A fitted model's guesses (not calculations):

## InZnCdSbTe2 (Cc, monoclinic)
ML-r²SCAN and r²SCAN+rVV10 results
static dielectric constant: 12.8

## NaMgP (C2)
ML-HSEsol results
static dielectric constant: 12.4

## ZnIn2GeO6 (P2_1/c, monoclinic)
ML-HSE06 results
static dielectric constant: 18.1

## Sr4PtO6 (R-3c)
ML-r2SCAN results
static dielectric constant: 14.0

## Na2Ca6Mn8H3Si15BO45 (P1)
ML-r²SCAN+rVV10 and HSE06 results
static dielectric constant: 8.6

## CdCaBaTeO6 (F-43m, cubic)
ML-r2SCAN results
static dielectric constant: 20.3

## BiLiSe2 (Fd-3m, cubic)
ML-r2SCAN results
static dielectric constant: 106

## Sn3Sr2O8 (P6_3mc, hexagonal)
ML-r2SCAN results
static dielectric constant: 9.2

## SnZnAg2SeS3 (P1, triclinic)
ML-r2SCAN results
static dielectric constant: 9.9

## SnAl2ZnP4 (I-42m, tetragonal)
ML-r2SCAN results
static dielectric constant: 10.9

## C14H17N5O (P-1, triclinic)
ML-r²SCAN and r²SCAN+rVV10 results
static dielectric constant: 3.86

## β-GaAgO2
ML-r2SCAN results
static dielectric constant: 10.8